Surrogate-model predictions for known or invented materials

[ML-r²SCAN+rVV10] bilayer As3Se4 (remark: this method failed a lab check): separation work = 0.317 J m-2
[ML-r²SCAN] a-HfO2 with a CaIr metal gate (remark: a learned potential made the glass; this method failed a lab check): Φm,eff = 3.36 eV
[ML-r²SCAN+rVV10] BeC2P4H8S2Br2 (Pnma): bulk modulus B0 = 12.2 GPa
[ML-r²SCAN] Na3Mg2Cd2Al3S10 (I-42d, #122): bulk modulus B0 = 44.7 GPa